NiTi4Te8 (Pnma, no. 62)
functional: ML-r2SCAN+rVV10
bulk modulus: 47 GPa

Ba2Au2Ga (C2/m, no. 12)
functional: ML-r²SCAN
bulk modulus: 36 GPa

La2Rh3PdSi4 (P-4m2, no. 115)
functional: ML-r²SCAN
bulk modulus: 144 GPa

PdGa3V4O16 (Fddd, no. 70)
functional: ML-r2SCAN+U
bulk modulus: 140 GPa

BaCr5Sn3Te4S6 (P3m1, no. 156)
functional: ML-r²SCAN
bulk modulus: 43 GPa

Au(CO)(HSO4) (P2_1/c, no. 14)
functional: ML-r2SCAN+rVV10
bulk modulus: 21 GPa

Si2Ir3Rh (Fm-3m)
functional: ML-GGA-PBEsol
bulk modulus: 293 GPa

Er4OsBr4 (C2/c, no. 15)
functional: ML-r²SCAN
bulk modulus: 36 GPa

SiO2Au4 (I4/mmm)
functional: ML-GGA-PBEsol
bulk modulus: 131 GPa

Ba3PdAl3Si2 (P-62m)
functional: ML-r²SCAN
bulk modulus: 46 GPa

Sc2AlZn2CrO8 (Cmc2_1, no. 36)
functional: ML-r2SCAN+U
bulk modulus: 180 GPa

Be5H2Se4 (I-4, no. 82)
functional: ML-r²SCAN
bulk modulus: 69 GPa

O26H36Cd2N2S6 (P-1, no. 2)
functional: ML-r2SCAN+rVV10
bulk modulus: 30 GPa

Hf2Al2As (P4mm)
functional: ML-r²SCAN
bulk modulus: 120 GPa

Br (Immm, no. 71)
functional: ML-r2SCAN+rVV10
bulk modulus: 15 GPa

Sc2NO (R-3m, no. 166)
functional: ML-r²SCAN
bulk modulus: 200 GPa

Pb6CrTi(BO3)6 (P-1, no. 2)
functional: ML-r2SCAN+U
bulk modulus: 56 GPa

RbHf4S5 (I-42m, no. 121)
functional: ML-r²SCAN
bulk modulus: 94 GPa

Ta10Zn3Ag3Ge15 (Im-3m)
functional: ML-r²SCAN
bulk modulus: 149 GPa

SrRhPdAl5 (Imm2, no. 44)
functional: ML-r²SCAN
bulk modulus: 79 GPa

SrTi2In18PbS27 (C2/m)
functional: ML-r2SCAN+rVV10
bulk modulus: 64 GPa

LiHfCu4 (F-43m, no. 216)
functional: ML-r²SCAN
bulk modulus: 128 GPa

SrTiV3Sb3 (P4mm, no. 99)
functional: ML-r²SCAN
bulk modulus: 62 GPa

Mg2MnSe3 (Fdd2, no. 43)
functional: ML-DFT-LDA
bulk modulus: 53 GPa

YNbGa4Ni (I4/mmm, no. 139)
functional: ML-r²SCAN
bulk modulus: 118 GPa

Ni10Ga3Si3 (Cmcm, no. 63)
functional: ML-GGA-PBEsol
bulk modulus: 196 GPa

Ba3SbN (Pm-3m, no. 221)
functional: ML-GGA-PBEsol
bulk modulus: 43 GPa

Ru2TeGa4 (I4/mmm, no. 139)
functional: ML-r²SCAN
bulk modulus: 117 GPa

CsZr2N3 (I4/mmm, no. 139)
functional: ML-r2SCAN+rVV10
bulk modulus: 138 GPa

Ti2SnO6 (I-42m, no. 121)
functional: ML-r2SCAN+U+rVV10
bulk modulus: 182 GPa

ordered ZrTe1.5S0.5 (P-3m1, no. 164)
functional: ML-r2SCAN+rVV10
bulk modulus: 28 GPa

La3Ga9Fe13As6Ru6 (I4/mmm, no. 139)
functional: ML-GGA-PBEsol
bulk modulus: 151 GPa